| crystal | space group | case | theory | remark | result |
|---|---|---|---|---|---|
| Zn0.0625Cd0.4375Mg0.5Se/Hg0.4375Cd0.125Mg0.4375Se on ZnTe(110) | - | - | ML-HSE06+SOC | this method failed a lab check | band offset CBM(second layer) − CBM(first layer) -0.6 eV |
| τ-Nb₂Co₂₁B₆ | - | - | ML-r2SCAN | - | unscreened plasma frequency 2.5 eV |
| PbZn₃₁S₃₂(331) surface | P-43m | - | ML-r²SCAN+rVV10 | - | VBM depth below vacuum 5.8 eV |
| In0.1875Al0.1875Ga0.625N/In0.1875Al0.6875Ga0.125N on GaN(10−10) | - | - | ML-HSE06+SOC | this method failed a lab check | band offset VBM(first layer) − VBM(second layer) 0.3 eV |
| ruthenium diarsenide (RuAs₂) | Pnnm | neutral arsenic vacancy, As-rich limit | ML-r2SCAN | - | E_form 3.6 eV |
| Ba2NbN3 | Cmce | (010) surface | ML-r2SCAN | - | VBM depth below vacuum 2.2 eV |
| Au₂SiS₃ | Cmc2₁ | - | ML-r²SCAN and r²SCAN+rVV10 | - | static k value 7 |
| amorphous silicon strontium barium oxynitride (Si₀.₇₅Sr₀.₁₈Ba₀.₀₇O₀.₇₅₁N₀.₆₆₆) | - | - | ML-r²SCAN+rVV10 | a learned potential made the glass | Young's modulus (Y) 105 GPa |